Surrogate-model predictions

Q: What does surrogate r2SCAN+rVV10 give for a film of Zr2Se(010) (Pnnm) on HoNiSb(110) (F-43m) (remark: this method failed a lab check: work of separation)?
A: The work per unit area to separate the interface into two free surfaces is 2.14 J m-2.

Task: estimate the surrogate r2SCAN+rVV10 result for Cd(0001) on a TaB(101) substrate (remark: this method has passed no lab check, and failed one on pairs that react).
Answer: reversible work per unit area to separate the interface into two free surfaces 2.22 J m-2

Q: What does surrogate r2SCAN+rVV10 give for a film of Co2Si(101) (Pnma) on Sb2Te(0001) (P-3m1)?
A: The work per unit area to separate the interface into two free surfaces is 2.03 J m-2.

Task: estimate the surrogate r2SCAN+rVV10 result for a film of PtAs2(100) (Pa-3) on AgBr(100) (Fm-3m).
Answer: work per unit area to separate the interface into two free surfaces 0.85 J m-2

Q: What does surrogate r2SCAN+rVV10 give for a film of ZrGe(110) (Pnma) on CdP2(100) (Pna2_1) (remark: this method failed a lab check: work of separation)?
A: The work per unit area to separate the interface into two free surfaces is 1.3 J m-2.

Q: What does surrogate r2SCAN+rVV10 give for C2/c ZrMo2O8(001) on Pnma LaRhO3(001)?
A: The work per unit area to separate the interface into two free surfaces is 1.42 J m-2.

Task: estimate the surrogate r2SCAN+rVV10 result for a film of Ni(111) (Fm-3m) on MgCu2(100) (Fd-3m).
Answer: work per unit area to separate the interface into two free surfaces 3.12 J m-2

Q: What does surrogate r2SCAN+rVV10 give for Pnma IrSi(101) on Fd-3m Si(100) (remark: this method failed a lab check: work of separation)?
A: The work per unit area to separate the interface into two free surfaces is 2.66 J m-2.

Task: estimate the surrogate r2SCAN+rVV10 result for a film of Pd20Te7(11-20) (R-3) on LiTl(110) (Pm-3m).
Answer: work per unit area to separate the interface into two free surfaces 1.93 J m-2

Task: estimate the surrogate r2SCAN+rVV10 result for Pnma SrSnO3(101) on I41/a BaMoO4(001).
Answer: work per unit area to separate the interface into two free surfaces 1.28 J m-2

Q: What does surrogate r2SCAN+rVV10 give for a film of LaPb3(111) (Pm-3m) on CaCrO4(100) (I4_1/amd) (remark: this method failed a lab check: work of separation)?
A: The work per unit area to separate the interface into two free surfaces is 1.06 J m-2.

Q: What does surrogate r2SCAN+rVV10 give for a film of ZrSi2(021) (Cmcm) on CoO(100) (Fm-3m) (remark: this method failed a lab check: work of separation)?
A: The work per unit area to separate the interface into two free surfaces is 1.31 J m-2.

Q: What does surrogate r2SCAN+rVV10 give for a film of TaNi2(001) (I4/mmm) on YH2(111) (Fm-3m)?
A: The work per unit area to separate the interface into two free surfaces is 2.87 J m-2.

Task: estimate the surrogate r2SCAN+rVV10 result for Pm-3m HfRu(111) on Cmce CoGe2(111).
Answer: work per unit area to separate the interface into two free surfaces 3.87 J m-2

Q: What does surrogate r2SCAN+rVV10 give for W(110) on a HfSi(111) substrate (remark: this method has passed no lab check, and failed one on pairs that react)?
A: The reversible work per unit area to separate the interface into two free surfaces is 4.43 J m-2.

Task: estimate the surrogate r2SCAN+rVV10 result for a film of BaNbO3(100) (Pm-3m) on TaMoN(001) (P4/nmm).
Answer: work per unit area to separate the interface into two free surfaces 1.52 J m-2

Task: estimate the surrogate r2SCAN+rVV10 result for P63/mmc Cd(0001) on I4/mmm Sr4P2O(001) (remark: this method failed a lab check: work of separation).
Answer: work per unit area to separate the interface into two free surfaces 0.94 J m-2

Task: estimate the surrogate r2SCAN+rVV10 result for a film of MnPt(001) (P4/mmm) on Ba2ZrS4(001) (I4/mmm) (remark: this method failed a lab check: work of separation).
Answer: work per unit area to separate the interface into two free surfaces 1.23 J m-2

Q: What does surrogate r2SCAN+rVV10 give for Pnma NiGe(101) on Fm-3m TiN(100)?
A: The work per unit area to separate the interface into two free surfaces is 1.95 J m-2.

Task: estimate the surrogate r2SCAN+rVV10 result for a film of GaN(11-20) (P6_3mc) on MgGeAs2(001) (I-42d).
Answer: work per unit area to separate the interface into two free surfaces 1.23 J m-2

Task: estimate the surrogate r2SCAN+rVV10 result for P42/mnm V8N(110) on Pm-3m RbAu(110) (remark: this method failed a lab check: work of separation).
Answer: work per unit area to separate the interface into two free surfaces 1.65 J m-2

Task: estimate the surrogate r2SCAN+rVV10 result for P63/mmc Er(0001) on Pna21 ZnGeN2(100) (remark: this method failed a lab check: work of separation).
Answer: work per unit area to separate the interface into two free surfaces 3.43 J m-2

Task: estimate the surrogate r2SCAN+rVV10 result for a film of Zr5Al3C(10-10) (P6_3/mcm) on PaIr3(100) (Pm-3m).
Answer: work per unit area to separate the interface into two free surfaces 5.45 J m-2

Task: estimate the surrogate r2SCAN+rVV10 result for a film of NiSi2(111) (Fm-3m) on CdSiAs2(110) (I-42d) (remark: this method failed a lab check: work of separation).
Answer: work per unit area to separate the interface into two free surfaces 1.16 J m-2